Task: estimate the ML-r2SCAN meta-GGA result for a-BiH (ρ = 1.839 g/cm³) (remark: a learned potential made the glass).
Answer: total dielectric constant (electronic + ionic) 20

Task: estimate the ML-r2SCAN meta-GGA result for amorphous Hf92Mg8 oxynitride with 50% N (remark: a learned potential made the glass).
Answer: total dielectric constant (electronic + ionic) 24

Task: estimate the ML-r2SCAN meta-GGA result for a-Al27.6La14.2O49.5N8.7 (remark: a learned potential made the glass).
Answer: total dielectric constant (electronic + ionic) 15

Task: estimate the ML-r2SCAN meta-GGA result for a-Si25.2Ti4.8Al4.1O66 (remark: a learned potential made the glass).
Answer: total dielectric constant (electronic + ionic) 5.0

Q: What does ML-r2SCAN meta-GGA give for a-Al21.5Y8.4Hf8.4O61.7 (remark: a learned potential made the glass)?
A: The total dielectric constant (electronic + ionic) is 13.

Q: What does ML-r2SCAN meta-GGA give for a-GeAsSe (atomic ratio Ge:As:Se = 29:17:54) (remark: a learned potential made the glass)?
A: The total dielectric constant (electronic + ionic) is 11.

Task: estimate the ML-r2SCAN meta-GGA result for a-B17.5Ti9.4Nb8O65.1 (remark: a learned potential made the glass).
Answer: total dielectric constant (electronic + ionic) 12

Task: estimate the ML-r2SCAN meta-GGA result for a-Ta26.8Si2O71.1 (remark: a learned potential made the glass).
Answer: total dielectric constant (electronic + ionic) 17

Task: estimate the ML-r2SCAN meta-GGA result for a-Ta20.7Ba13.8O65.5 (remark: a learned potential made the glass).
Answer: total dielectric constant (electronic + ionic) 14

Q: What does ML-r2SCAN meta-GGA give for melt-quenched amorphous (SiO2)0.958(In2O3)0.042 (remark: a learned potential made the glass)?
A: The total dielectric constant (electronic + ionic) is 4.3.

Task: estimate the ML-r2SCAN meta-GGA result for a-Si15.7Ti9Ge8.7O66.7 (remark: a learned potential made the glass).
Answer: total dielectric constant (electronic + ionic) 6.5

Task: estimate the ML-r2SCAN meta-GGA result for a-Si28.2La8.1Al6.4O15.5N41.8 (remark: a learned potential made the glass).
Answer: total dielectric constant (electronic + ionic) 12

Task: estimate the ML-r2SCAN meta-GGA result for a-SiPTeSe (atomic ratio Si:P:Te:Se = 22:42:6:30) (remark: a learned potential made the glass).
Answer: total dielectric constant (electronic + ionic) 9

Task: estimate the ML-r2SCAN meta-GGA result for amorphous In57Zn24Hf10Sn9 oxide (remark: a learned potential made the glass).
Answer: total dielectric constant (electronic + ionic) 16

Task: estimate the ML-r2SCAN meta-GGA result for TaB metallic glass (atomic ratio Ta:B = 86:14, ρ = 2.267 g/cm³) (remark: a learned potential made the glass).
Answer: total dielectric constant (electronic + ionic) 18

Task: estimate the ML-r2SCAN meta-GGA result for a-GeAsS (atomic ratio Ge:As:S = 32:32:36) (remark: a learned potential made the glass).
Answer: total dielectric constant (electronic + ionic) 14

Task: estimate the ML-r2SCAN meta-GGA result for a-Si17.7P13.4O68.9 (remark: a learned potential made the glass).
Answer: total dielectric constant (electronic + ionic) 4.3

Q: What does ML-r2SCAN meta-GGA give for a-Hf18Ge15.3O66.7 (remark: a learned potential made the glass)?
A: The total dielectric constant (electronic + ionic) is 13.

Task: estimate the ML-r2SCAN meta-GGA result for a-Si35.1Zr2.6O35.5N26.7 (remark: a learned potential made the glass).
Answer: total dielectric constant (electronic + ionic) 6.6

Task: estimate the ML-r2SCAN meta-GGA result for a-GeAsTeS (atomic ratio Ge:As:Te:S = 35:13:45:7) (remark: a learned potential made the glass).
Answer: total dielectric constant (electronic + ionic) 22

Q: What does ML-r2SCAN meta-GGA give for amorphous Ti67Nb33 oxide (remark: a learned potential made the glass)?
A: The total dielectric constant (electronic + ionic) is 30.

Task: estimate the ML-r2SCAN meta-GGA result for a-Zr19.2Y14.1La2.9O63.8 (remark: a learned potential made the glass).
Answer: total dielectric constant (electronic + ionic) 22

Task: estimate the ML-r2SCAN meta-GGA result for a-Mg22.4Si19.9O49.1N8.7 (remark: a learned potential made the glass).
Answer: total dielectric constant (electronic + ionic) 8

Task: estimate the ML-r2SCAN meta-GGA result for a-GeSbSe (atomic ratio Ge:Sb:Se = 19:7:74) (remark: a learned potential made the glass).
Answer: total dielectric constant (electronic + ionic) 10

Q: What does ML-r2SCAN meta-GGA give for amorphous Si15W7As6Se72 (remark: a learned potential made the glass)?
A: The total dielectric constant (electronic + ionic) is 8.

Task: estimate the ML-r2SCAN meta-GGA result for a-GeAsSe (atomic ratio Ge:As:Se = 45:11:44) (remark: a learned potential made the glass).
Answer: total dielectric constant (electronic + ionic) 18

Task: estimate the ML-r2SCAN meta-GGA result for a-GeSiAsTe (atomic ratio Ge:Si:As:Te = 19:15:15:51) (remark: a learned potential made the glass).
Answer: total dielectric constant (electronic + ionic) 17

Q: What does ML-r2SCAN meta-GGA give for a-Y20.9Si13.8B2.6O62.8 (remark: a learned potential made the glass)?
A: The total dielectric constant (electronic + ionic) is 12.

Q: What does ML-r2SCAN meta-GGA give for a-Ta13.3B8.1Ge6.8Hf4.2O67.5 (remark: a learned potential made the glass)?
A: The total dielectric constant (electronic + ionic) is 11.

Task: estimate the ML-r2SCAN meta-GGA result for amorphous Si46P29Ca25 oxynitride with 23% N (remark: a learned potential made the glass).
Answer: total dielectric constant (electronic + ionic) 7.3

Task: estimate the ML-r2SCAN meta-GGA result for a-Ta21.8Mg11.8O66.4 (remark: a learned potential made the glass).
Answer: total dielectric constant (electronic + ionic) 16

Task: estimate the ML-r2SCAN meta-GGA result for amorphous In63Zn34Ga3 oxide (remark: a learned potential made the glass).
Answer: total dielectric constant (electronic + ionic) 15